ML estimates for materials that may not exist (not calculations).

Formula  Space group  System  Functional  Remark  Result
tetragonal CuGaSe<sub>2</sub>(101) covered by tetragonal Ca<sub>4</sub>Sb<sub>2</sub>O(001), coincidence cell 2  -  -  ML-r²SCAN+rVV10 with HSE06 band edges  -  ΔE<sub>v</sub> (Ca<sub>4</sub>Sb<sub>2</sub>O relative to CuGaSe<sub>2</sub>) 0.7 eV
B1 Ca1 Ge1 O6 Y1  Pc  (012) surface  ML-r²SCAN+rVV10  -  surface energy per unit area 1.5 J m⁻²
Ga1 Li1 O2  R-3m  (0001) surface  ML-r²SCAN+U  -  ionization potential (IP) 4.2 eV
cubic HfB<sub>12</sub>(110) contact to 4H SiC(0001)A  -  -  ML-r²SCAN+rVV10 with HSE06 band edges  this method failed a lab check  φ<sub>Bn</sub> 1.6 eV
Y3Co2Ga3  Cmcm  Co and Ga on each other's sites, charge: 0  ML-DFT-r2SCAN  -  energy required to interchange two atoms on nearby lattice sites 0.5 eV
a-Fe<sub>45</sub>Se<sub>27</sub>Zr<sub>28</sub>  -  -  ML-r²SCAN+rVV10  a learned potential made the glass  energy of formation from the elements -0.5 eV/atom
Hg1 O40 Si8 Sr23  P4  (001) surface, from the bulk band edges  ML-DFT-HSE06  -  ionization potential (IP) 4.1 eV
SiHg6S6O23  P-1  -  ML-r²SCAN+rVV10  -  bulk modulus B<sub>0</sub> 36 GPa